Source of all values: a machine-learned model estimating the named method's output, not calculations or measurements. Some random noise has been added.

The ML-r2SCAN+rVV10 functional places the relaxed interfacial work of separation for K(110) bonded to TaN-terminated tungsten carbide-structured TaN(10-11) with 5.7e14 atoms/cm² of Cl in between (remark: this method has passed no lab check, and failed one on pairs that react) at 0.88 J/m².
ML-r2SCAN predicts the relaxed film-substrate work of separation for the Cr(110)/Si2N2O(110) junction incorporating 12.5 O atoms per square nanometre (remark: not checked against measurements) to be 1.11 J/m².
For reference, the ML-r2SCAN+rVV10 interfacial work of separation (both surfaces relaxed, impurity retained by the one that binds it more strongly) for the interface between Au(111) and BaO-terminated BaZrO3(001) containing 6.8 atoms/nm² of B (remark: this method failed a lab check: a work of adhesion's change between two substrates) is 2.0 J/m².
For Au(111) deposited over 9.0e14 F atoms per square centimetre on Ti-terminated TiB2(0001) (remark: this method has passed no lab check, and failed one on pairs that react), the relaxed film-substrate work of separation expected from ML-r2SCAN+rVV10 is 1.21 J/m².
Modelling Sn(100) bonded to ε-TaN-structured TaN(10-11) with 5.4 atoms/nm² of Cl in between (remark: not checked against measurements) with ML-r2SCAN, one finds that the impurity-modified work of separation is 0.02 J/m².
Checked the ML-r2SCAN+rVV10 work of separation (relaxed, with the impurity staying on whichever surface gives the lower energy) for Ta-terminated TaB2(0001) coated with Ag(111), with 10.4 atoms of Cl per square nanometre at the boundary (remark: this method has passed no lab check, and failed one on pairs that react) and got about 0.37 J/m².
Checked the ML-r2SCAN+rVV10 interfacial work of separation (both surfaces relaxed, impurity retained by the one that binds it more strongly) for Ce(111) on C54-structured TiSi2(111) with P at 11.9 atoms per nm² between them (remark: this method has passed no lab check, and failed one on pairs that react) and got about 0.9 J/m².
Note that the ML-r2SCAN+rVV10 relaxed work of separation for the interface between Zn(0001) and β-gallia-structured Ga2O3(100) containing C impurities at 7.6e14 cm⁻² (remark: this method failed a lab check: a work of adhesion's change between two substrates) is 0.61 J/m².
This section concerns the interface between Bi(0001) and RuB2(110) containing a sheet density of 7.6e14 F atoms per cm² (remark: this method has passed no lab check, and failed one on pairs that react), whose interfacial work of separation (both surfaces relaxed, impurity retained by the one that binds it more strongly) in ML-r2SCAN+rVV10 is 0.4 J/m².
For a system consisting of Ti(0001)/VSi-terminated V3Si(001) with 7.3 S atoms per square nanometre between film and substrate (remark: this method has passed no lab check, and failed one on pairs that react), the ML-r2SCAN+rVV10 relaxed separation energy per unit area is 2.3 J/m².
What does ML-r2SCAN give for the interfacial work of separation (both surfaces relaxed, impurity retained by the one that binds it more strongly) of the Cr(110)/Si2N2O(010) interface with 4.7e14 N atoms per square centimetre (remark: not checked against measurements)? 2.3 J/m².
Method: ML-r2SCAN; property: relaxed work of adhesion; structure: the interface between Sn(100) and C49-structured TiSi2(001) containing Cl at a dose of 5.3e14 cm^-2 (remark: not checked against measurements); value: about 0.3 J/m².
The predicted relaxed separation energy per unit area for an overlayer of Ag(001) on Ti-terminated Ti5Si3(0001) with a sheet density of 1.4e15 F atoms per cm² at the buried interface (remark: not checked against measurements), using ML-r2SCAN, is 0.24 J/m².
Property: work of separation after relaxation; system: a layer of TiN(001) on a substrate of Ta2C(01-12) with C at a dose of 8.8e14 cm^-2 sandwiched between them (remark: not checked against measurements); ML-r2SCAN value: 0.72 J/m².
For MoB(110) coated with Sn(100), with 0.50 ML of S at the boundary (remark: this method has passed no lab check, and failed one on pairs that react), the ML-r2SCAN+rVV10 work of adhesion (energy per area to part the interface into relaxed surfaces, leaving the impurity where the energy is lower) is about 0.7 J/m².
For the interface between Ag(111) and Ta2O5(100) containing O at 8.4 atoms per nm² (remark: not checked against measurements), the ML-r2SCAN relaxed interfacial work of separation is about 0.6 J/m².
